amorphous Ca45Si44B11 oxynitride with 32% N by ML-r2SCAN+rVV10 (remark: a learned potential made the glass) => mass density 2.8 g/cm3
amorphous 44.9Bi₂O₃-55.1ZrO₂ (mol%) by ML-r2SCAN+rVV10 (remark: a learned potential made the glass) => mass density 7.4 g/cm3
amorphous Zr₀.₅₅Y₀.₂₈La₀.₁₇O₁.₂₆₉N₀.₃₃₇ by ML-r2SCAN+rVV10 (remark: a learned potential made the glass) => mass density 5.5 g/cm3
amorphous 96.9SiO₂-3.1Nb₂O₅ (mol%) by ML-r2SCAN+rVV10 (remark: a learned potential made the glass) => mass density 2.3 g/cm3
amorphous P₂₄Sb₃₆Te₄₀ by ML-r2SCAN+rVV10 (remark: a learned potential made the glass) => mass density 5.4 g/cm3
amorphous Sb₂₃Ge₁₀Te₄₀Se₂₇ by ML-r2SCAN+rVV10 (remark: a learned potential made the glass) => mass density 5.4 g/cm3
amorphous B₀.₈₇Si₀.₁₃O₁.₁₅₈N₀.₂₇₂ by ML-r2SCAN+rVV10 (remark: a learned potential made the glass) => mass density 2.0 g/cm3
amorphous Ge28Sb7Te41Se24 by ML-r2SCAN+rVV10 (remark: a learned potential made the glass) => mass density 5.1 g/cm3